# Values estimated by a neural network for possibly hypothetical materials

Ca5Sn2N4 (Cmce) by ML-DFT-HSE06 -> predicted E_gap 0.00 eV
RbK2InSb2 (Ibam) by ML-DFT-HSE06 -> predicted E_gap 1.22 eV